crystal	theory	remark	electron barrier from the first layer into the second [eV]
interface of PbHfO₃ with KTaO₃, coherently strained to (001)-oriented SrZrO₃	an ML model of a dielectric-dependent hybrid+SOC	this method failed a lab check	-0.50
interface of β-(AlₓIn₁₋ₓ)₂O₃ (x = 0.75) with β-Al₀.₇₅In₀.₅Ga₀.₇₅O₃, coherently strained to (010)-oriented β-Ga₂O₃	an ML model of a dielectric-dependent hybrid+SOC	this method failed a lab check	-0.87
interface of β-Al₀.₇₅In₀.₅Ga₀.₇₅O₃ with β-Al₀.₂₅In₀.₂₅Ga₁.₅O₃, coherently strained to (2̄01)-oriented β-Ga₂O₃	an ML model of a dielectric-dependent hybrid+SOC	this method failed a lab check	-0.09
interface of β-(AlₓGa₁₋ₓ)₂O₃ (x = 0.375) with β-AlₓIn₁₋ₓGaO₃ (x = 0.5), coherently strained to (010)-oriented β-Al₀.₂₅Ga₁.₇₅O₃	an ML model of a dielectric-dependent hybrid+SOC	this method failed a lab check	-0.93
BaZr0.5Ti0.5O3/SrSnO3 on PbSnO3(001)	an ML model of a dielectric-dependent hybrid+SOC	this method failed a lab check	-0.48
interface of β-Al₀.₂₅In₀.₅Ga₁.₂₅O₃ with β-AlInₓGa₁₋ₓO₃ (x = 0.25), coherently strained to (2̄01)-oriented β-In₀.₂₅Ga₁.₇₅O₃	an ML model of a dielectric-dependent hybrid+SOC	this method failed a lab check	0.56
interface of SrₓCa₁₋ₓTiO₃ (x = 0.5) with KTaO₃, coherently strained to (001)-oriented SrTiO₃	an ML model of a dielectric-dependent hybrid+SOC	this method failed a lab check	-0.19
interface of BaTiO₃ with CaZrO₃, coherently strained to (001)-oriented BaSn₀.₅Ge₀.₅O₃	an ML model of a dielectric-dependent hybrid+SOC	this method failed a lab check	2.25
interface of β-Ga₂O₃ with β-(AlₓIn₁₋ₓ)₂O₃ (x = 0.75), coherently strained to (010)-oriented β-AlIn₀.₂₅Ga₀.₇₅O₃	an ML model of a dielectric-dependent hybrid+SOC	this method failed a lab check	0.81
β-Al0.75Y0.25GaO3/β-AlGaO3 on β-Ga2O3(001)	an ML model of a dielectric-dependent hybrid+SOC	this method failed a lab check	0.05
interface of KNbO₃ with BaₓPb₁₋ₓSnO₃ (x = 0.5), coherently strained to (001)-oriented SrHfO₃	an ML model of a dielectric-dependent hybrid+SOC	this method failed a lab check	0.09
interface of BaTiₓGe₁₋ₓO₃ (x = 0.5) with PbTiO₃, coherently strained to (001)-oriented SrTiO₃	an ML model of a dielectric-dependent hybrid+SOC	this method failed a lab check	-0.97
interface of β-(AlₓGa₁₋ₓ)₂O₃ (x = 0.75) with β-(AlₓIn₁₋ₓ)₂O₃ (x = 0.75), coherently strained to (001)-oriented β-Al₁.₂₅In₀.₅Ga₀.₂₅O₃	an ML model of a dielectric-dependent hybrid+SOC	this method failed a lab check	-0.41
SrHfO3/LaScO3 on PrScO3(001)	an ML model of a dielectric-dependent hybrid+SOC	this method failed a lab check	0.32
interface of PbZrO₃ with CaSnO₃, coherently strained to (001)-oriented Na₀.₅Ag₀.₅TaO₃	an ML model of a dielectric-dependent hybrid+SOC	this method failed a lab check	0.24
interface of PbSnO₃ with NaNbO₃, coherently strained to (001)-oriented LaGaO₃	an ML model of a dielectric-dependent hybrid+SOC	this method failed a lab check	-0.44
interface of BaTiO₃ with Sr₀.₅Pb₀.₅Zr₀.₂₅Sn₀.₇₅O₃, coherently strained to (001)-oriented SrTiO₃	an ML model of a dielectric-dependent hybrid+SOC	this method failed a lab check	1.38
interface of NaSbO₃ with AgTaₓNb₁₋ₓO₃ (x = 0.25), coherently strained to (001)-oriented SrTiO₃	an ML model of a dielectric-dependent hybrid+SOC	this method failed a lab check	0.59
β-Al0.75In0.25GaO3/β-Al1.5In0.25Ga0.25O3 on β-Al0.25Ga1.75O3(010)	an ML model of a dielectric-dependent hybrid+SOC	this method failed a lab check	0.47
β-AlIn0.25Ga0.75O3/β-Al1.5Ga0.5O3 on β-Al0.25Ga1.75O3(010)	an ML model of a dielectric-dependent hybrid+SOC	this method failed a lab check	0.89
interface of BaₓSr₁₋ₓZrO₃ (x = 0.5) with BaSnₓTi₁₋ₓO₃ (x = 0.25), coherently strained to (001)-oriented SrSnO₃	an ML model of a dielectric-dependent hybrid+SOC	this method failed a lab check	-1.58
interface of KTaₓNb₁₋ₓO₃ (x = 0.5) with BaTiO₃, coherently strained to (001)-oriented SrTiO₃	an ML model of a dielectric-dependent hybrid+SOC	this method failed a lab check	0.29
interface of β-Al₀.₅In₀.₂₅Ga₁.₂₅O₃ with β-Al₁.₂₅In₀.₂₅Ga₀.₅O₃, coherently strained to (010)-oriented β-Al₀.₅Ga₁.₅O₃	an ML model of a dielectric-dependent hybrid+SOC	this method failed a lab check	0.54
interface of β-(AlₓGa₁₋ₓ)₂O₃ (x = 0.375) with β-(AlₓIn₁₋ₓ)₂O₃ (x = 0.75), coherently strained to (2̄01)-oriented β-Ga₂O₃	an ML model of a dielectric-dependent hybrid+SOC	this method failed a lab check	0.43